Estimates for ideal, clean interfaces

Compound	Method	Ideal work of separation [J/m2]
rhombohedral RbLaO2 (0001)/tetragonal InGaSb2 (100) [zincblende (110)] interface	surrogate r2SCAN+rVV10	0.3